{"formula": "BaCu2In", "sg": "R-3m", "xc": "ML-DFT-r2SCAN", "plasma frequency ω_p [eV]": 5.04}
{"formula": "Li4Mg2Ag3Bi3Cl20", "sg": "Pbcn", "xc": "ML-r²SCAN+rVV10", "conduction-band effective mass [m_e]": 1.45}
{"formula": "amorphous Ta17.6Sr11.4Pb7.7O63.2", "xc": "ML-DFT-r2SCAN", "remark": "a learned potential made the glass", "dielectric constant κ (static)": 16.8}
{"formula": "CaIn2P2", "sg": "R-3m", "case": "(01-18) surface, from the bulk band edges", "xc": "ML-DFT-HSE06", "E_vac − E_VBM [eV]": 3.56}
{"formula": "AgCu2PS4", "sg": "I-42m", "xc": "ML-DFT-r2SCAN", "high-frequency dielectric constant ε_∞ (r2SCAN)": 7.95}
{"formula": "AlNbO4(001)/CuBr(110) stack", "xc": "ML-r²SCAN+rVV10 with HSE06 band edges", "E_v(AlNbO4) - E_v(CuBr) [eV]": -3.09}
{"formula": "Al5SiP4", "sg": "R3m", "xc": "ML-DFT-r2SCAN", "estimated band gap [eV]": 0.00}
{"formula": "Cd4SeS3", "sg": "P-43m", "case": "O on the S site (OS)", "xc": "ML-r²SCAN+rVV10 with HSE06 band edges", "remark": "further charges may be stable", "(0/−) level relative to the valence band maximum [eV]": 2.51}
{"formula": "Ca2ZnSiS5", "sg": "P2_1/c", "xc": "ML-DFT-r2SCAN", "ΔH_f [eV atom⁻¹]": -1.54}
{"formula": "Ba2InGaO5", "sg": "Imma", "case": "Y on Ba's site", "xc": "ML-DFT-HSE06", "remark": "further charges may be stable", "(+/0) level relative to the valence band maximum [eV]": 2.93}
{"formula": "amorphous Bi85Si15 oxide", "xc": "ML-r²SCAN+rVV10", "remark": "a learned potential made the glass", "density [g/cm^3]": 7.81}
{"formula": "Fm-3m Na2S(110) on R-3c Al2O3(0001)", "xc": "ML-r²SCAN+rVV10", "remark": "this method failed a lab check", "work of separation W_sep [J/m2]": 1.39}